Values estimated by a neural network for materials that may not exist (not first-principles results).

LaAsO4 (space group P21/m), (001) surface
functional: ML-r²SCAN+rVV10
VBM depth below vacuum: 7.3 eV

Na3Y3Te2O12 (space group P2/c)
functional: ML-r²SCANh
remark: without LO-TO splitting
maximum zone-center phonon frequency (no LO-TO splitting): 775 cm-1

solid solution of tungsten in platinum at a temperature of 900 K
functional: ML-r2SCAN
Gibbs free energy of grain boundary segregation: 0.0 eV

CuZn(110) coating on Si-ended trimolybdenum silicide (110) (A15 type)
functional: ML-r²SCAN+rVV10
remark: this method failed a lab check
separation work: 2.9 J m⁻²

Ba3SrAl8S16 (space group P4/nbm)
functional: ML-r²SCAN+rVV10
predicted VBM–CBM gap: 3.6 eV

SrAg3Al3 intermetallic (space group Amm2)
functional: ML-r2SCAN
K0: 72 GPa

Pbcm thallium fluoride (201)/P-31m cadmium metaarsenate (10-10)
functional: ML-r²SCAN+rVV10
remark: this method failed a lab check
ideal work of separation (W_sep): 0.5 J m⁻²

Fddd titanium disilicide (010)/R-3m Ba2NF(10-14) Schottky contact
functional: ML-r²SCAN+rVV10 with HSE06 band edges
remark: this method failed a lab check
n-type Schottky barrier height: 0.2 eV

SrO3 (strontium oxide) (space group Aea2), point defect N_O
functional: an ML model of the study of a defect (r²SCAN, against HSE06's band edges)
remark: further charges may be stable
defect formation energy at mid-gap under the most favorable growth conditions: 2.3 eV

Ga3Sn4RhF28 (gallium tin rhodium fluoride) (space group P-1)
functional: ML-r²SCAN+U
remark: without LO-TO splitting
maximum zone-center phonon frequency (no LO-TO splitting): 700 cm-1

TiRuAu2 intermetallic (space group Pmmn)
functional: ML-r2SCAN
E_form: -0.3 eV per atom

GdYCu2O4 (gadolinium yttrium copper oxide) (space group P-3m1)
functional: ML-r2SCAN
shear modulus: 34 GPa

MgHgTe2 (magnesium mercury telluride) (space group I-42d), point defect H_i, under the most favorable growth conditions for the defect
functional: ML-r²SCAN+rVV10 with HSE06 band edges
remark: further charges may be stable
energy of defect formation with the Fermi level at the gap centre: 1.6 eV

BaCd11Zn4Te16 (space group I-42m)
functional: ML-r²SCAN+rVV10
shear modulus: 14 GPa

Ca3LiSi4 (space group P213)
functional: ML-HSE06
predicted VBM–CBM gap: 0.0 eV

a-Zr0.51Y0.26Ba0.23O1.64
functional: ML-r²SCAN+rVV10
remark: a learned potential made the glass
density (d): 5.3 g/cm³